Estimates, from a fitted model

Columns: ML-estimated hardness [GPa]; ML-estimated highest phonon frequency [cm^-1]; ML-estimated Debye temperature θ_D [K]; ML-estimated mean atomic volume [Å³]; ML-estimated melting point [K]
In₁₂Se is 0.60, 136, 131, 26.8, 448
As₄Cr₅S is 6.0, 343, 353, 15.39, 1491
Na0.95Li0.05F is 0.65, 298, 488, 12.27, 1173
Cu₅O₉W₂ is 4.06, 898, 283, 12.43, 1214
Mo₀.₆Sb₀.₄Te₂ is 1.43, 265, 162, 28.0, 1107
Mg₄Te₇ is 2.05, 237, 227, 28.9, 1191
Fe₃Se is 4.26, 307, 278, 13.61, 1191
C₃Rh₇ is 6.9, 649, 376, 11.67, 1569
C₃GeSi₇Zr₁₁ is 7.4, 532, 498, 16.74, 2321
Al₂Se₆SiSr is 3.95, 489, 239, 25.2, 1233
B₄CrNd (Pbam, #55) is 23.3, 868, 767, 10.42, 2332
BInPdRh₂ is 5.3, 578, 317, 13.76, 1529
Pt0.99Pd0.08Se1.96S0.04 is 1.51, 254, 204, 20.2, 1194
Ba₂Ru₀.₀₃Mn₀.₉₇SeO₆ is 5.7, 788, 348, 14.30, 1543
Au₂₉Na₂ is 1.74, 175, 167, 17.53, 1288
Mo₂TiGa₀.₀₄Al₀.₉₆C₂ is 5.1, 675, 573, 12.06, 2302
AlB₀.₈₅Rh₀.₁₅O₃ is 16.0, 1302, 882, 8.56, 1654
Ga₆Nd is 3.55, 258, 298, 19.75, 946
BaMg₀.₉Zn₀.₁Si is 2.97, 296, 273, 28.1, 1294
Al₀.₆₈₆N₀.₀₁₄Fe₀.₉₃₆Si₀.₃₆₄ is 9.2, 443, 606, 11.95, 1534
Hf₀.₄Ti₀.₆C is 26.9, 662, 690, 11.44, 3452
Gd₄Si₆Zn₅ is 5.4, 354, 363, 18.81, 1582
CoGaS (Pbca, #61) is 5.8, 400, 394, 14.99, 1262
Ru4Ge13 is 5.5, 289, 377, 16.60, 1251
HfAu1.96Gd0.04 is 2.71, 168, 209, 18.28, 1936
C₃GeNb₄ is 4.86, 680, 552, 12.57, 2676
La₂Zr is 0.84, 141, 174, 32.6, 1275
NbMoWF is 6.9, 402, 343, 14.73, 1895
CdSi₂Sm₂ is 5.4, 336, 339, 22.2, 1750
Au₈Mn₅ (I4̄3m, #217) is 2.22, 188, 200, 16.61, 1356
B₄W₃ (Immm, #71) is 29.4, 765, 600, 9.71, 2802
B2Mo3 is 21.8, 631, 604, 11.37, 2695